A fitted model's guesses for materials that may not exist (not first-principles results)

1. barium scandium tungsten oxide (Ba<sub>3</sub>Sc<sub>2</sub>WO<sub>9</sub>) in P-3m1, at 300 K: ML-r2SCAN lattice thermal conductivity κ<sub>l</sub> in the c direction 5.0 W m⁻¹ K⁻¹